Rough figures, taken from calculations and perturbed at random

approximate r2SCAN meta-GGA gives Zn migration by the vacancy mechanism in BAs [F-43m] (zinc-blende, on B's site, paired with a vacancy of B, charge -4) (remark: The guest and the vacancy have formal charges of one sign, so they may repel, and be kept together only by the definition; In r2SCAN a form with the empty site further from the guest, or the host further rearranged, lies up to 0.2 eV below the lowest compact form; The r2SCAN search in 216 sites also met a path whose top is at only about 3.1 eV) a migration barrier for 3D percolation of 3.3 eV.
approximate r2SCAN meta-GGA gives migration of the Ru interstitial in tetragonal tin(II) oxide [P4/nmm, No. 129] (singly positive, unpaired electrons: 1) (remark: The search reached its limit of time before it had tried every likely hop, so a lower path is likelier than usual) an energy barrier for migration within the (0 0 1) plane of 0.98 eV.
approximate r2SCAN meta-GGA predicts that diffusion of the P_Te-V_Te complex in zinc-blende ZnTe [F-43m, No. 216] (singly positive) has a migration barrier for 3D percolation of 2.99 eV.
approximate r2SCAN meta-GGA predicts that H migration by the interstitial mechanism in AlN [P63mc] (wurtzite, charge -1) has a migration barrier height along [0 0 1] of 2.15 eV.
approximate r2SCAN meta-GGA gives In migration by the interstitial mechanism in HfO2 [P21/c] (monoclinic, charge +1) an energy barrier for migration within the (1 0 0) plane of 2.26 eV.
approximate HSE06 hybrid DFT predicts that migration of the As interstitial in orthorhombic disilicon dinitride oxide [Cmc21, No. 36] (singly negative) has a migration barrier height along [0 0 1] of 0.37 eV.
approximate r2SCAN meta-GGA predicts that diffusion of the Cl_O-V_O complex in corundum aluminum(III) oxide [R-3c, No. 167] (singly positive) (remark: At the highest saddle the closed shell isn't the lowest electronic state) has an energy barrier for migration within the (0 0 1) plane of 4.67 eV.
approximate HSE06 hybrid DFT gives migration of the Co interstitial in zinc-blende gallium monoarsenide [F-43m, No. 216] (singly positive, unpaired electrons: 2) (remark: The search reached its limit of time before it had tried every likely hop, so a lower path is likelier than usual) a migration barrier for 3D percolation of 0.64 eV.
approximate r2SCAN meta-GGA predicts that O migration by the vacancy mechanism in Si [Fd-3m] (diamond-cubic, on Si's site, paired with a vacancy of Si, charge 0, unpaired electrons: 2) (remark: If the spin changes on the way, to 0 unpaired electrons, the barrier in r2SCAN could be as low as 1.97 eV; If the spin changes on the way, to 0 unpaired electrons, the barrier in HSE06 could be as low as 2.16 eV; In r2SCAN, in the smaller cell, this record's own spin lies at only 1.89 eV at the highest saddle of the path with 0 unpaired electrons) has a migration barrier for 3D percolation of 2.36 eV.
approximate r2SCAN meta-GGA predicts that N migration by the vacancy mechanism in Ga2O3 [C2/m] (β-phase, on O's site, paired with a vacancy of O, charge +1) has a migration barrier height along [0 1 0] of 2.56 eV.
approximate r2SCAN meta-GGA predicts that Se migration by the vacancy mechanism in InP [F-43m] (zinc-blende, on P's site, paired with a vacancy of P, charge 0) has a migration barrier for 3D percolation of 2.52 eV.
approximate HSE06 hybrid DFT predicts that La migration by the interstitial mechanism in YOF [R-3m] (rhombohedral, charge +3) (remark: In r2SCAN the search met a form with two or more host atoms on other elements' sites, 3.7 eV under the path's top) has an energy barrier for migration within the (0 0 1) plane of 3.7 eV.